Predictions of a model fitted to DFT for materials that may not exist:

[ML-r2SCAN+rVV10] amorphous Hf52Al38Y10 oxide (remark: a learned potential made the glass): density ρ = 7.11 g/cm3
[ML-r2SCAN+rVV10] a-Si₀.₇₂Zr₀.₁₈Hf₀.₁O₂ (remark: a learned potential made the glass): density ρ = 3.29 g/cm3